formula	space group	case	method	result
Cs12Ag5CuSiP5Te5S19	P1	-	ML-HSE	estimated energy gap including spin-orbit interaction 1.5 eV
tetragonal CdSr₄S₅	I4	-	ML-r2SCAN+rVV10	highest LO phonon frequency at Γ 292 cm^-1
monoclinic CuS₂O₅	C2/c	evaluated at temperature T = 300 K	ML-r2SCAN+rVV10	median mean free path of heat-carrying phonons 7 nm
rhombohedral Rb₆TeO₆	R3̄	-	ML-r²SCAN	cohesive energy per atom with spin-orbit coupling (SOC) 3.3 eV/atom